ML-r2SCAN+rVV10 gives a Ta2Bi3(20-1) (C2/m)/Ni2In3(01-11) stack (remark: this method failed a lab check) an interface separation energy of 1.08 J/m².